| Crystal | Space group | Functional | Result |
|---|---|---|---|
| ZrHfSr$_{2}$O$_{6}$ | P2$_{1}$/c | ML-r²SCAN | vibrational Helmholtz free energy at 100 K 53 meV atom⁻¹ |
| Al$_{9}$Ag$_{2}$La$_{3}$ | Immm | ML-r²SCAN | elastic constant C$_{33}$ 141 GPa |
| CdLaMnBiO6 | Pc | ML-r2SCAN+U | max. atomic-sphere spin moment m$_{s}$ 2.7 μ_B |
| SrGeTe$_{2}$ | P$\bar{1}$ | ML-r2SCAN+rVV10 | estimated lowest direct bandgap including spin-orbit interaction 1.1 eV |
| MnAsO$_{3}$ | P$\bar{1}$ | ML-r2SCAN+U | splitting between the lowest CB and the next like-spin CB 0.3 eV |
| Sr2AuTaO6 | Fm-3m | ML-r²SCAN | v$_{l}$ 5.5 km s⁻¹ |
| NaAl5S8 | F-43m | ML-r2SCAN with spin–orbit coupling | spin-splitting energy ΔE (VB) 0.2 meV |
| MgCaBaSbAs | Cmc2$_{1}$ | ML-r2SCAN+rVV10 and r2SCAN | polaron mass for holes 0.5 m_e |